A fitted model's guesses for possibly hypothetical materials (not simulated directly).

compound & theory & remark & result \\
\hline
interface of GaAs$_{1-x}$Sb$_x$ (x = 0.0625) with In$_{0.0625}$Al$_{0.3125}$Ga$_{0.625}$P, strained to AlAs (001) & ML-HSE06 + spin-orbit coupling & this method failed a lab check & ΔE$_c$ (In$_{0.0625}$Al$_{0.3125}$Ga$_{0.625}$P relative to GaAs$_{0.9375}$Sb$_{0.0625}$) 0.1 eV \\
interface of Zn$_x$Cd$_{1-x}$Se (x = 0.4375) with Hg$_{0.4375}$Zn$_{0.25}$Mg$_{0.3125}$S$_{0.3125}$Se$_{0.6875}$, strained to GaSb (001) & ML-HSE06 + spin-orbit coupling & this method failed a lab check & ΔE$_c$ (Hg$_{0.4375}$Zn$_{0.25}$Mg$_{0.3125}$S$_{0.3125}$Se$_{0.6875}$ relative to Zn$_{0.4375}$Cd$_{0.5625}$Se) -0.3 eV \\
Al0.25Ga0.75As0.125P0.875/AlP0.875Sb0.125 on Al0.75Ga0.25As(001) & ML-HSE06 + spin-orbit coupling & this method failed a lab check & ΔE$_c$ (AlP$_{0.875}$Sb$_{0.125}$ relative to Al$_{0.25}$Ga$_{0.75}$As$_{0.125}$P$_{0.875}$) -0.3 eV \\
GaSb/In0.5Al0.125Ga0.375Sb on AlAs(001) & ML-HSE06 + spin-orbit coupling & this method failed a lab check & ΔE$_c$ (In$_{0.5}$Al$_{0.125}$Ga$_{0.375}$Sb relative to GaSb) -0.2 eV \\